Predictions of a model fitted to DFT for real and hypothetical materials (not calculations)

With ML-HSE06, we obtain for amorphous Si–Ti–O (26.7 at.% Si, 6.7 at.% Ti and 66.7 at.% O) (remark: a learned potential made the glass) an estimated band gap including tail states of 5.13 eV.
Calculations on amorphous Si–Al–Zr–B–O–N (28.3 at.% Si, 6.7 at.% Al, 2.7 at.% Zr, 1.6 at.% B, 33.4 at.% O and 27.3 at.% N) with ML-r²SCAN+rVV10 (remark: a learned potential made the glass) yield a ΔE_form of -2.09 eV per atom.
Calculations on the (10-10) face of hexagonal RaGa12O19 (space group No. 194) with ML-r²SCAN yield a valence band maximum below the vacuum level of 5.68 eV.
With ML-r²SCAN with HSE06 band edges, we obtain for Ni5Ga3 on Ge(110) (remark: this method failed a lab check) an n-type barrier height of 0.52 eV.
Calculations on ML WSSe (S side down) on a Cu (111) electrode with ML-r²SCAN+rVV10 yield an ideal work of separation (unrelaxed) of 0.84 J/m².
Calculations on P-6m2 MoP(0001) on I4/mmm Nd2O2Te(103) with ML-r²SCAN+rVV10 (remark: this method failed a lab check) yield an interface separation energy of 1.98 J/m².
With ML-r²SCAN with HSE06 band edges, we obtain for Ta on In's site in InTaO4 (space group P2/c) (in the growth that favours it most) (remark: further charges may be stable) an energy of defect formation with the Fermi level at the gap centre of -1.80 eV.
Calculations on monoclinic Na3Fe6Ag3BSe13 (space group No. 15) with ML-r²SCAN yield a formation energy from the elements of -0.50 eV per atom.